Pt$_{8}$Ni (I4/mmm) by ML-DFT-r2SCAN -> plasma frequency 6.48 eV
InFe$_{5}$Nb$_{2}$B$_{2}$ (P4/mbm) by ML-DFT-r2SCAN -> plasma frequency 1.96 eV
Pr2Ni2In (I-42m) by ML-DFT-r2SCAN -> plasma frequency 3.13 eV
Ru2HfSn (P4/mmm) by ML-DFT-r2SCAN -> plasma frequency 1.19 eV